Ia-3 Dy2O3(110) on P63/mmc K3Sb(0001); ML-r2SCAN+rVV10 (remark: this method failed a lab check); W_sep: 0.68 J/m2
rhombohedral Al2O3(0001) with a RuSi(100) overlayer; ML-r2SCAN+rVV10 (remark: this method failed a lab check); W_sep: 1.47 J/m2
Sb2Te(0001) with a CuAl2(110) overlayer; ML-r2SCAN+rVV10 (remark: this method failed a lab check); W_sep: 0.80 J/m2
MgTa2O6(100) with an YSb(100) overlayer; ML-r2SCAN+rVV10 (remark: this method failed a lab check); W_sep: 0.79 J/m2
Sr4P2O(101) with a CuGaS2(110) overlayer; ML-r2SCAN+rVV10 (remark: this method failed a lab check); W_sep: 1.11 J/m2
Cu2ZnGeSe4(001) with a rhombohedral LaAlO3(11-20) overlayer; ML-r2SCAN+rVV10 (remark: this method failed a lab check); W_sep: 0.66 J/m2
GeSe(100) with a ThIr5(10-10) overlayer; ML-r2SCAN+rVV10 (remark: this method failed a lab check); W_sep: 2.16 J/m2
Ga2AsP(100) [zincblende (110)] with a K2PtCl4(111) overlayer; ML-r2SCAN+rVV10 (remark: this method failed a lab check); W_sep: 0.33 J/m2